crystal; space group; functional; ε_s
Tl4CaPu3O12; Im-3m, #229; ML-r²SCAN+rVV10; 35.0